None of the values below was calculated or measured; each is a machine-learned estimate of what the named method would yield. Some random noise has been added.

This section concerns the C interstitial at the interface of Si(111) with an overlayer of PdGa (remark: an idealized interface), whose dopant segregation energy (positive if the dopant prefers the semiconductor interior to every interface site) in ML-r2SCAN is about -2.3 eV.
For the defect binding energy (pair and separate parts all uncharged, positive means bound) for a pair of adjacent defects in germanium comprising interstitial Cu and an interstitial F atom, the ML-HSE06 value is 0.70 eV.
In the case of the Fe_i defect sitting between the PdCu3 (relaxed from COD 5910109) film and the Si(111) surface (remark: an idealized interface), the dopant segregation energy (positive if the dopant prefers the semiconductor interior to every interface site) from ML-r2SCAN is -2.1 eV.
For reference, the ML-r2SCAN interfacial dopant segregation energy for the Cl interstitial at the SiGe(001) face beneath a layer of MoIr3 (remark: an idealized interface) is about -2.4 eV.
In the case of the Cu(001)/zircon-type HfSiO4(101) junction incorporating an amount of N equivalent to 1/3 ML (remark: this method failed a lab check: a work of adhesion's change between two substrates), the relaxed work of adhesion from ML-r2SCAN+rVV10 is 1.1 J/m2.
Method: ML-r2SCAN; property: best-site segregation energy (interface minus semiconductor interior); structure: Se at a site normally held by Ge in the interfacial region of ZrGe2/Ge(111) (remark: an idealized interface); value: -3.07 eV.
Checked the ML-r2SCAN segregation energy per atom (most stable interface position minus a position inside the semiconductor) for substitutional S on the Si site at the junction of Zr5Ge3 and Si(001) (remark: an idealized interface) and got about -3.09 eV.
The short answer is that the ML-HSE06 neutral-pair binding energy for the S_i defect and Pd occupying one Al site in adjacent positions in the AlN lattice is 3.4 eV.
With the ML-r2SCAN functional, the segregation energy (negative when the best interface site is more stable than a site inside the semiconductor) for amorphous SiO1.22N0.52 on Si(001) with a substitutional Mg atom at the interface (remark: an idealized interface; a learned potential made the glass) works out to -1.38 eV.
